Neural-network predictions.

LiNbSiAu2O6 [R-3m]
functional: ML-r2SCAN shifted to the HSE06 gap
ideal solar cell efficiency for a 0.5 μm thick absorber with direct absorption only: 14.7 %

spinel CdRh₂O₄
functional: ML-r2SCAN+U shifted to the HSE06 gap
ideal solar cell efficiency for a 0.5 μm thick absorber with direct absorption only: 5.3 %

Na₂CuCdBr₆ [I4/mmm]
functional: ML-r2SCAN+rVV10 shifted to the HSE06 gap
ideal solar cell efficiency for a 0.5 μm thick absorber with direct absorption only: 20.9 %

ScBr₂F₄ [C2/m]
functional: ML-r2SCAN+rVV10 shifted to the HSE06 gap
ideal solar cell efficiency for a 0.5 μm thick absorber with direct absorption only: 12.0 %

RbEu₂At₅ [P2₁/c]
functional: ML-r2SCAN+rVV10 shifted to the HSE06 gap
ideal solar cell efficiency for a 0.5 μm thick absorber with direct absorption only: 2.4 %

Mg3VCl8 [R-3m]
functional: ML-r2SCAN+U+rVV10 shifted to the HSE06 gap
ideal solar cell efficiency for a 0.5 μm thick absorber with direct absorption only: 0.1 %

Cs₂SiSe₂Te [C2/m]
functional: ML-r2SCAN+rVV10 shifted to the HSE06 gap
ideal solar cell efficiency for a 0.5 μm thick absorber with direct absorption only: 3.1 %

BaAl2Si2O8 [C2/c]
functional: ML-r2SCAN shifted to the HSE06 gap
ideal solar cell efficiency for a 0.5 μm thick absorber with direct absorption only: 0.0 %

RbLuSiO₄ [Pnma]
functional: ML-r2SCAN shifted to the HSE06 gap
ideal solar cell efficiency for a 0.5 μm thick absorber with direct absorption only: 0.0 %

GdAlWO₆ [Pna2₁]
functional: ML-r2SCAN+U shifted to the HSE06 gap
ideal solar cell efficiency for a 0.5 μm thick absorber with direct absorption only: 0.0 %

Y5MgCd7SbTe16 [P-42m]
functional: ML-r2SCAN+rVV10 shifted to the HSE06 gap
ideal solar cell efficiency for a 0.5 μm thick absorber with direct absorption only: 17.9 %

Cs10Sn5Sb2As3F5 [P-1]
functional: ML-r2SCAN+rVV10 shifted to the HSE06 gap
ideal solar cell efficiency for a 0.5 μm thick absorber with direct absorption only: 25.0 %